Q: What does ML-r2SCAN+SOC give for K2Pd(CN)4 (space group Imma)?
A: The conduction-band spin splitting Δ_c is 0.0 meV.

Q: What does ML-r2SCAN+SOC give for InAlSn2S5 (space group Cmc21)?
A: The conduction-band spin splitting Δ_c is 17.0 meV.

Q: What does ML-r2SCAN+SOC give for LiBeH3 (space group P21/c)?
A: The conduction-band spin splitting Δ_c is 0.0 meV.

Q: What does ML-r2SCAN+SOC give for RaBe(PO4)F (space group Cc)?
A: The conduction-band spin splitting Δ_c is 0.0 meV.

Task: estimate the ML-r2SCAN+SOC result for C9H9NO3S (space group P-1).
Answer: conduction-band spin splitting Δ_c 0.0 meV

Task: estimate the ML-r2SCAN+SOC result for C15H13FN4O (space group P-1).
Answer: conduction-band spin splitting Δ_c 0.0 meV

Task: estimate the ML-r2SCAN+SOC result for CuPuBr6 (space group C2/m).
Answer: conduction-band spin splitting Δ_c 0.0 meV

Task: estimate the ML-r2SCAN+SOC result for NaTeH (space group P21/m).
Answer: conduction-band spin splitting Δ_c 0.0 meV

Q: What does ML-r2SCAN+SOC give for LiAgCu2Cl4 (space group I222)?
A: The conduction-band spin splitting Δ_c is 0.0 meV.

Q: What does ML-r2SCAN+SOC give for LiSbF6 (space group Fm-3m)?
A: The conduction-band spin splitting Δ_c is 0.0 meV.

Q: What does ML-r2SCAN+SOC give for CsRb3Mg2Pb2 (space group Pm)?
A: The conduction-band spin splitting Δ_c is 22.7 meV.

Task: estimate the ML-r2SCAN+SOC result for CsAuThS3 (space group Cmcm).
Answer: conduction-band spin splitting Δ_c 0.0 meV

Task: estimate the ML-r2SCAN+SOC result for Rb2ZnGe2O6 (space group C2221).
Answer: conduction-band spin splitting Δ_c 0.0 meV

Task: estimate the ML-r2SCAN+SOC result for Ba3O2(SO4) (space group Cmm2).
Answer: conduction-band spin splitting Δ_c 0.0 meV

Task: estimate the ML-r2SCAN+SOC result for Y2O2ClBr (space group P4mm).
Answer: conduction-band spin splitting Δ_c 0.0 meV

Q: What does ML-r2SCAN+SOC give for C4H16CaCl2N8O4 (space group P21/c)?
A: The conduction-band spin splitting Δ_c is 0.0 meV.

Task: estimate the ML-r2SCAN+SOC result for Na2CaHfSi2O7F2 (space group P21/c).
Answer: conduction-band spin splitting Δ_c 0.0 meV

Q: What does ML-r2SCAN+SOC give for RbScS2 (space group R-3m)?
A: The conduction-band spin splitting Δ_c is 0.0 meV.

Q: What does ML-r2SCAN+SOC give for TlScMgS3 (space group Cmcm)?
A: The conduction-band spin splitting Δ_c is 0.0 meV.

Task: estimate the ML-r2SCAN+SOC result for Rb3B8H21Se (space group Pm-3m).
Answer: conduction-band spin splitting Δ_c 0.0 meV

Q: What does ML-r2SCAN+SOC give for TaF5 (space group C2/m)?
A: The conduction-band spin splitting Δ_c is 0.0 meV.

Task: estimate the ML-r2SCAN+SOC result for Sn2SeS3 (space group P-1).
Answer: conduction-band spin splitting Δ_c 0.0 meV

Q: What does ML-r2SCAN+SOC give for RbCu2AsO4 (space group P1)?
A: The conduction-band spin splitting Δ_c is 0.0 meV.

Task: estimate the ML-r2SCAN+SOC result for SrC2O2N2 (space group R-3c).
Answer: conduction-band spin splitting Δ_c 0.0 meV